Values estimated by a neural network for materials that may not exist

Calculations on Pd2GaAl2 (space group P4/mbm) with ML-DFT (r2SCAN) yield a R(633 nm) of 62.7 %.
Calculations on NbRu2O6 (space group P42/mnm) with ML-r²SCAN+U yield a R(633 nm) of 28.8 %.
With ML-DFT (r2SCAN), we obtain for SrCu4Ge2 (space group Cmmm) a R(633 nm) of 51.9 %.
Calculations on La8Ir3AuTe4 (space group R-3m) with ML-r²SCAN+rVV10 yield a R(633 nm) of 28.2 %.
With ML-DFT (r2SCAN), we obtain for V6AlAs (space group Pm-3) a R(633 nm) of 60.3 %.
With ML-DFT (r2SCAN), we obtain for Ba2Ag4Si3Al (space group P-4m2) a R(633 nm) of 54.8 %.
With ML-DFT (r2SCAN), we obtain for La3CuAl6Ge4 (space group Imm2) a R(633 nm) of 56.2 %.
With ML-DFT (r2SCAN), we obtain for Hf3ZrMn6Fe4Rh2 (space group P-6m2) a R(633 nm) of 57.5 %.
Calculations on Ca3LuB24 (space group Cmmm) with ML-DFT (r2SCAN) yield a R(633 nm) of 18.5 %.
Calculations on MgZrSb2 (space group R-3m) with ML-DFT (r2SCAN) yield a R(633 nm) of 42.6 %.
With ML-DFT (r2SCAN), we obtain for Hf3InCN (space group P-3m1) a R(633 nm) of 54.4 %.
Calculations on ZrI3 (space group Imm2) with ML-r²SCAN+rVV10 yield a R(633 nm) of 16.8 %.